Output of a DFT surrogate for real and hypothetical materials.

ML-DFT (r2SCAN) predicts that CrBe (space group Pm3̄m) has a lowest plasmon of 18.0 eV.

ML-DFT (r2SCAN) gives La₄Co₂PdPt (space group P2₁/m) a lowest plasmon of 10.9 eV.

ML-DFT (r2SCAN) predicts that SrPd₄Zn₆ (space group P6̄m2) has a lowest plasmon of 10.6 eV.

ML-r2SCAN+rVV10 gives Pd₂Pt₂S₃O₃ (space group Imm2) a lowest plasmon of 13.6 eV.

ML-DFT (r2SCAN) predicts that PdAuZnAl (space group P4mm) has a lowest plasmon of 14.8 eV.

ML-r2SCAN+rVV10 gives NbPdS5 (space group Cmcm) a lowest plasmon of 17.0 eV.

ML-DFT (r2SCAN) gives BaAu₂ZnFe (space group I4̄m2) a lowest plasmon of 9.8 eV.

ML-DFT (r2SCAN) gives Au₃Zn₄Ga (space group P4/mmm) a lowest plasmon of 11.7 eV.

ML-r2SCAN+rVV10 predicts that Y₃Al₂Te₆ (space group C2/m) has a lowest plasmon of 15.3 eV.

ML-DFT (r2SCAN) predicts that Dy₂AuAl₆Br₄ (space group F4̄3m) has a lowest plasmon of 12.5 eV.

ML-DFT (r2SCAN) gives Ba3Al2Ga2PIrAu5 (space group Pmc21) a lowest plasmon of 11.1 eV.

ML-r2SCAN+rVV10 predicts that Lu4BTe3 (space group Cmmm) has a lowest plasmon of 16.5 eV.